Properties predicted by machine learning (not simulated directly)

Within ML-r²SCAN+rVV10, In (101) grown on Pt₆Si₅ (001) (remark: this method failed a lab check) is found to have a work per unit area to separate the interface into two free surfaces of 2.12 J/m^2.

Within ML-r²SCAN+rVV10, Al (110) grown on ScN (100) (remark: this method failed a lab check) is found to have a work per unit area to separate the interface into two free surfaces of 1.40 J/m^2.

Within ML-r²SCAN+rVV10, ScPd₃ (111) grown on In₄C₃ (0001) (R-3m) (remark: this method failed a lab check) is found to have a work per unit area to separate the interface into two free surfaces of 1.94 J/m^2.

AlInN₂ (110) [wurtzite (10-10)] grown on AgCl (100) was studied in ML-r²SCAN+rVV10 (remark: this method failed a lab check), where its work per unit area to separate the interface into two free surfaces equals 1.41 J/m^2.